These calculated values have been blurred a little, so none is exact

{"formula": "rock-salt MgO", "case": "first-neighbour pair formed by one Al atom in place of a host Mg atom and Ga substituting for Mg", "xc": "approximate HSE06", "ε(+2/0) − E_V [eV]": 4.66}
{"formula": "4H-SiC", "case": "beryllium atom occupying a silicon site paired with a fluorine interstitial", "xc": "approximate HSE06", "remark": "Be_Si–F_i can rearrange into a lower defect", "thermodynamic charge transition level (-1/-3) from the valence band [eV]": 2.6}
{"formula": "wurtzite AlN", "case": "substitutional Si on the Al site directly beside a single Hf atom replacing Al", "xc": "approximate HSE06", "transition level above valence band (+1/0) [eV]": 5.22}
{"formula": "α-Al2O3", "case": "complex of Mg substituting for Al and a Cu_i interstitial", "xc": "approximate HSE06", "remark": "the host may rearrange around Mg_Al–Cu_i(-2); Mg_Al–Cu_i can rearrange into a lower defect", "thermodynamic charge transition level (0/-2) from the valence band [eV]": 7.54}
{"formula": "rutile TiO2", "sg": "P42/mnm", "case": "Mg at a site normally held by Ti adjacent to the Mg_Ti substitutional defect", "xc": "approximate HSE06", "remark": "sensitive to the host's soft mode; the host may rearrange around Mg_Ti–Mg_Ti(0); Mg_Ti–Mg_Ti(-4) may not be converged", "0/-4 ionization level above the VBM [eV]": 0.46}
{"formula": "monoclinic HfO2", "sg": "P21/c", "case": "W atom occupying a Hf site beside Ba at a Hf site", "xc": "approximate HSE06", "remark": "the host may rearrange around Ba_Hf–W_Hf(+2)", "ε(+2/+1) referenced to the valence band edge [eV]": 0.81}
{"formula": "beta-Si3N4", "case": "complex of Ti replacing a Si atom and a H atom at an interstitial site", "xc": "approximate HSE06", "remark": "some electrons of Ti_Si–H_i(-3) may be the host's own", "transition level above valence band (-2/-3) [eV]": 5.56}
{"formula": "α-quartz SiO2", "case": "S-on-O substitution and the N_O substitutional defect side by side", "xc": "approximate HSE06", "remark": "the host may rearrange around N_O–S_O(+3); N_O–S_O(+3) may not be converged; the host may rearrange around N_O–S_O(+2)", "transition level for +3/+2 relative to the VBM [eV]": -0.19}
{"formula": "β-Ga2O3", "sg": "C2/m", "case": "C substituting for O paired with a S atom occupying an O site", "xc": "approximate HSE06", "transition level above valence band (+2/0) [eV]": 2.01}
{"formula": "HfZrO4", "sg": "Pc", "case": "N on O's site next to Sr on Hf's site, an ordered alloy", "xc": "approximate HSE06", "E(+1/0) − E_VBM [eV]": 2.16}
{"formula": "h-BN", "sg": "P63/mmc", "case": "beryllium atom occupying a boron site paired with oxygen substituting for nitrogen", "xc": "approximate HSE06", "remark": "at or just beyond a band edge in HSE06", "transition level above valence band (0/-1) [eV]": 6.16}
{"formula": "cubic diamond (C)", "case": "complex of a vacancy on the C sublattice and a vacant C site at nearest-neighbour separation", "xc": "approximate HSE06", "ε(+2/+1) − E_V [eV]": 0.1}